SiTiN₂ in P4/mmm, N diffusion via vacancies, path: the easiest | ML-r2SCAN on a learned potential's paths | activation energy for migration 1.67 eV
Pd₅CoBa₁₂ in P3̄m1, Ba diffusion via vacancies, path: the easiest | ML-r2SCAN+rVV10 on a learned potential's paths | activation energy for migration 0.60 eV
orthorhombic calcium metatantalate, migration of the Ca interstitial, ion charge: 2, path: the easiest | ML-r2SCAN on a learned potential's paths | activation energy for migration 3.87 eV
Ga24HfSi5O48 in P2/m, Hf migration by the vacancy mechanism, charge: 2, path: the easiest | ML-HSE06 on a learned potential's paths | activation energy for migration 2.91 eV
BaHf3Mg3GeS9O3 in R-3, Ba migration by the vacancy mechanism, charge: 2, path: the easiest | ML-HSE06 on a learned potential's paths | activation energy for migration 1.74 eV
Ge₄SeO₃ in P1̄, Ge diffusion via vacancies, ion charge: 2, path: the easiest | ML-r2SCAN+rVV10 on a learned potential's paths | activation energy for migration 0.77 eV
magnesium hexafluoroantimonate in P1̄, F diffusion via vacancies, ion charge: -1, path: the easiest | ML-HSE06 on a learned potential's paths | activation energy for migration 0.57 eV
MoCu₂O₅ in P2₁/c, migration of the O interstitial, path: the easiest | ML-r2SCAN on a learned potential's paths | activation energy for migration 0.98 eV
ordered Ba₀.₂₅Sr₀.₇₅TiO₃ in I4mm, O diffusion via vacancies, ion charge: -2, path: the easiest | ML-r2SCAN on a learned potential's paths | activation energy for migration 0.53 eV
ZnZrNi₂ in Fm3̄m, migration of the Ni interstitial, path: the easiest | ML-r2SCAN on a learned potential's paths | activation energy for migration 0.22 eV
radium oxide in Fm3̄m, Ra diffusion via vacancies, ion charge: 2, path: the easiest | ML-r2SCAN on a learned potential's paths | activation energy for migration 1.25 eV
Sn8SbBr7F12 in P4mm, F migration by the interstitial mechanism, charge: -1, path: the easiest | ML-r2SCAN on a learned potential's paths | activation energy for migration 0.28 eV
WYN₃ in Pna2₁, Y diffusion via vacancies, ion charge: 3, path: the easiest | ML-r2SCAN on a learned potential's paths | activation energy for migration 3.16 eV
Sr2SiS4 in P21/m, Sr migration by the vacancy mechanism, charge: 1, path: the easiest | ML-r2SCAN on a learned potential's paths | activation energy for migration 0.92 eV
bismuth pyrostannate in Fd3̄m, O diffusion via vacancies, ion charge: -2, path: the easiest | ML-r2SCAN on a learned potential's paths | activation energy for migration 0.81 eV
BeCP₂ in I4̄2d, Be diffusion via vacancies, path: the easiest | ML-r2SCAN on a learned potential's paths | activation energy for migration 2.48 eV